Approximate values: calculated results with some random noise added.

As for β-Al0.75Ga1.25O3/β-Al0.25In0.25Ga1.5O3, strained to β-Ga2O3 (−201), the conduction band offset (β-Al0.25In0.25Ga1.5O3 relative to β-Al0.75Ga1.25O3) with approximate dielectric-dependent hybrid with spin–orbit coupling comes out at -0.3 eV.
Note that the approximate HSE06 with spin–orbit coupling conduction band offset (ZnS0.5625Te0.4375 relative to Zn0.5625Cd0.4375S) for Zn0.5625Cd0.4375S/ZnS0.5625Te0.4375, strained to GaAs (001) is 0.5 eV.
Property: conduction band offset (CdS0.875Te0.125 relative to ZnTe); system: ZnTe/CdS0.875Te0.125, strained to ZnTe (001); approximate HSE06 with spin–orbit coupling value: about -1.0 eV.
In approximate dielectric-dependent hybrid with spin–orbit coupling, the conduction band offset (KNbO3 relative to Sr0.5Ca0.5TiO3) associated with Sr0.5Ca0.5TiO3/KNbO3, strained to YScO3 (001) (remark: this method failed a lab check: barrier for electrons) is -0.98 eV.
Note on SrTiO3/LaAl0.5Sc0.5O3, strained to LaAl0.5Sc0.5O3 (001) (remark: this method failed a lab check: barrier for electrons): conduction band offset (LaAl0.5Sc0.5O3 relative to SrTiO3) with approximate dielectric-dependent hybrid with spin–orbit coupling is 2.60 eV.
Based on approximate dielectric-dependent hybrid with spin–orbit coupling, the conduction band offset (β-Al1.25In0.25Ga0.5O3 relative to β-Al0.75Ga1.25O3) for β-Al0.75Ga1.25O3/β-Al1.25In0.25Ga0.5O3, strained to β-Al0.75Ga1.25O3 (001) is estimated at 0.2 eV.
For a system consisting of In0.125Ga0.875N/GaN on In0.125Ga0.875N(0001), the approximate HSE06 with spin–orbit coupling conduction band offset (GaN relative to In0.125Ga0.875N) is about 0.3 eV.
The approximate HSE06 with spin–orbit coupling conduction band offset (In0.4375Al0.5Ga0.0625As relative to InP) for InP/In0.4375Al0.5Ga0.0625As, strained to InP (001) is 0.44 eV.
In the case of Ge/Si0.3125Ge0.6875, strained to Si0.5Ge0.5 (110), the conduction band offset (Si0.3125Ge0.6875 relative to Ge) from approximate HSE06 with spin–orbit coupling is about 0.21 eV.
[approximate HSE06 with spin–orbit coupling] The conduction band offset (In0.875Al0.125P relative to In0.6875Al0.3125As0.9375P0.0625) for In0.6875Al0.3125As0.9375P0.0625/In0.875Al0.125P, strained to InP (001) is 0.3 eV.
Using approximate HSE06 with spin–orbit coupling, we find that the conduction band offset (InAs0.4375Sb0.5625 relative to GaAs0.375Sb0.625) for GaAs0.375Sb0.625/InAs0.4375Sb0.5625 on GaSb(001) (remark: a layer has next to no gap) is -0.2 eV.
The value we adopt for the approximate dielectric-dependent hybrid with spin–orbit coupling conduction band offset (PbHf0.25Sn0.75O3 relative to Ba0.5Sr0.5ZrO3) of Ba0.5Sr0.5ZrO3/PbHf0.25Sn0.75O3 on BaSnO3(001) (remark: this method failed a lab check: barrier for electrons) is -1.22 eV.
